Surrogate-model predictions

When Ga on Sn's site next to Ge on Sn's site in rutile SnO2 (space group P42/mnm) is calculated with surrogate HSE06, the binding energy of the complex (neutral defects, > 0 is attractive) is 0.24 eV.
When the complex formed by silicon-site phosphorus and silicon-site hafnium in 4H-SiC (space group P6_3mc) is calculated with ML-predicted HSE06, the binding energy of the complex ((Hf_Si-P_Si)⁺ from Hf_Si⁰ + P_Si⁺, > 0 is attractive) is 0.05 eV.